1. La6PaAl2 in C2/m: ML-r²SCAN elastic stiffness constant C12 25 GPa
2. As1 Ba2 Sb1 Zn1 in Cmc2_1: ML-r2SCAN+rVV10 and r2SCAN α_e 1.05